These calculated values have been blurred a little, so none is exact.

Within the approximate HSE approximation, the binding energy (positive if they attract) (Be_In(-1) + N_P(0) + 3 h⁺ → Be_In–N_P(+2)) for the Be-N pair (Be(In)–N(P)) in indium(III) phosphide takes the value 0.3 eV.
The binding energy (positive if they attract) (Al_Si(0) + Be_Si(0) → Al_Si–Be_Si(0)) that approximate HSE assigns to Al on Si's site next to Be on Si's site in 4H-SiC (P63mc) is 0.3 eV.
Evaluating the binding energy (positive if they attract) (Mn_Ga(0) + v_Ga(0) → Mn_Ga–v_Ga(0)) for the Mn-vacancy pair (Mn(Ga)–V(Ga)) in gallium(III) nitride with approximate r²SCAN gives about 1.4 eV.
Using approximate HSE, we find that the binding energy (positive if they attract) (Fermi level at the valence band's top) for Ga on Ge's site next to Si on Ge's site in rutile GeO2 (P42/mnm) is 0.3 eV.
Approximate PBE0 predicts the binding energy (positive if they attract) (H_i(+1) + H_i(+1) → H_i–H_i(+2)) for the H-H pair (H(i)–H(i)) in monoclinic zirconium oxide (P21/c) to be about 0.06 eV.
For the C-F pair (C(Si)–F(i)) in quartz (silicon dioxide) (P3221) (remark: C_Si–F_i(0) can rearrange into a lower defect; C_Si–F_i can rearrange into a lower defect; F_i can rearrange into a lower defect), the approximate PBE0 binding energy (positive if they attract) (C_Si(0) + F_i(0) → C_Si–F_i(0)) is 1.3 eV.
Evaluating the binding energy (positive if they attract) (Nb_Hf(-1) + Sc_Hf(-1) → Nb_Hf–Sc_Hf(-2)) for the Nb-Sc pair (Nb(Hf)–Sc(Hf)) in monoclinic hafnium dioxide with approximate PBE0 gives about 0.13 eV.
For the B-Mg pair (B(Si)–Mg(Si)) in 4H-carborundum (remark: B_Si–Mg_Si can rearrange into a lower defect), the approximate HSE binding energy (positive if they attract) (Fermi level at the valence band's top) is about 0.77 eV.
For a system consisting of the Li-Zn pair (Li(Al)–Zn(Al)) in aluminium nitride, the approximate PBE0 binding energy (positive if they attract) (Li_Al(-1) + Zn_Al(-1) → Li_Al–Zn_Al(-2)) is about -0.38 eV.
What does approximate HSE give for the binding energy (positive if they attract) (Fermi level at the valence band's top) of P on Ge's site next to P on Ge's site in zinc-blende SiGe (F-43m, an ordered alloy) (remark: P_Ge–P_Ge can rearrange into a lower defect)? about -0.67 eV.
For the binding energy (positive if they attract) (C_O(+6) + Cl_O(+1) → C_O–Cl_O(+7)) for C on O's site next to Cl on O's site in monoclinic ZrO2 (P21/c) (remark: the host may rearrange around C_O–Cl_O(+7); C_O–Cl_O(+7) may not be converged; C_O(+6) may not be converged; a level of C_O–Cl_O may be missing), the approximate HSE value is 0.07 eV.
This section concerns the Si-Ti pair (Si(Hf)–Ti(Hf)) in polar orthorhombic hafnium dioxide (Pca21) (remark: the host may rearrange around Si_Hf–Ti_Hf(+2); the host may rearrange around Ti_Hf(+2)), whose binding energy (positive if they attract) (Fermi level at the host's own trapped hole's level) in approximate HSE is 0.85 eV.
[approximate HSE] The binding energy (positive if they attract) (Al_Si(-1) + C_i(+2) → Al_Si–C_i(+1)) for Al on Si's site next to interstitial C in 4H-SiC (P63mc) is 1.41 eV.
The binding energy (positive if they attract) (B_C(-1) + B_C(-1) → B_C–B_C(-2)) that approximate HSE assigns to the B-B pair (B(C)–B(C)) in 4H-carborundum is about -0.5 eV.
Our approximate r²SCAN estimate of the binding energy (positive if they attract) (Al_Ge(-1) + In_Ge(-1) → Al_Ge–In_Ge(-2)) for the Al-In pair (Al(Ge)–In(Ge)) in germanium is -0.5 eV.
For the P-C pair (P(C)–C(i)) in carbon (Fd-3m) (remark: the host may rearrange around P_C–C_i(-1)), we find the approximate HSE binding energy (positive if they attract) (Fermi level at mid-gap) to be 2.04 eV.
